compound  space group  functional  elastic constant (C66) [GPa]
Ba2TiSn2O8  P4bm, tetragonal  ML-r2SCAN  53.4
Pd9Al2Au  P4/mmm  ML-r2SCAN  77.0
LaMg2GaZn  P4/n, tetragonal  ML-r2SCAN  35.7
V2ZnGa3Mo2Au2  Cmmm, orthorhombic  ML-r2SCAN  66.4
PdY2  C2/m, monoclinic  ML-r2SCAN  30.6
LaAu4Zn2Ge  P4/mmm, tetragonal  ML-r2SCAN  15.2
MnFeCo2Ge8  C2/m, monoclinic  ML-r2SCAN  68.3
MnIr4Al3  Pmmm, orthorhombic  ML-r2SCAN  145.6
Hf3Zn2Ga4Sn2Sb  P4/mmm, tetragonal  ML-r2SCAN  63.1
LaCu8SiGe3  I4/m  ML-r2SCAN  46.6
YFe2GeP  I4mm, tetragonal  ML-r2SCAN  79.7
ordered Cs3CuGe2Te1.5Se0.5S4  P-1, triclinic  ML-r2SCAN+rVV10  7.5
Zr2NiSb3  P-4m2, tetragonal  ML-r2SCAN  80.9
Rh2Ge  Pnma  ML-r2SCAN  89.9
Hf2ZrNi2Ru2As4  Pm, monoclinic  ML-r2SCAN  79.2
Hf2MnFeIr2Al2  P-4m2, tetragonal  ML-r2SCAN  44.0